ML estimates for possibly hypothetical materials (not calculations).

ML-r2SCAN meta-GGA predicts that VDyO₄ (P2₁2₁2₁) (remark: without LO-TO splitting) has an ω_max(Γ) of 925 cm-1.

ML-r²SCAN with HSE06 band edges gives the O_As defect in ReAs (P2₁3) (remark: further charges may be stable) a (0/−) acceptor level above the valence band of 0.59 eV.

ML-r²SCAN with HSE06 band edges predicts that interstitial O in Ca2TiO4 (Pnma) (remark: further charges may be stable) has a (+/0) donor level above the valence band of 0.87 eV.

ML-r²SCAN+rVV10 predicts that glassy Ge₁₃In₉S₆₅Te₁₃ (remark: a learned potential made the glass) has a material density of 3.44 g/cc.